LiBaSb (space group P4/nmm, No. 129), lanthanum-for-barium substitution / ML-r2SCAN with HSE06 band edges (remark: further charges may be stable) / acceptor level (0/−) above E_v 1.14 eV
Cmcm ScGe(010) on P21/c Pb2O3(10-1) / ML-r2SCAN+rVV10 (remark: this method failed a lab check) / W_sep 3.51 J m⁻²
NaInBi (space group P4/nmm, No. 129) / ML-DFT (r2SCAN) / intrinsic resistivity at 300 K 53 μΩ cm
CdN2 (space group P41212), carriers: holes / ML-HSE06 with spin-orbit coupling where it matters, averaged at 300 K / average effective mass of holes with the HSE06 hybrid functional 1.32 m_0